These calculated values have been blurred a little, so none is exact

Calculations on a pair made of a Ca-for-Hf substitution and a Ca-for-Hf substitution in monoclinic HfO2 with approximate HSE yield a binding energy of the complex (positive = bound) for Ca(Hf)²⁻ + Ca(Hf)²⁻ → (Ca(Hf)-Ca(Hf))⁴⁻ of -0.58 eV.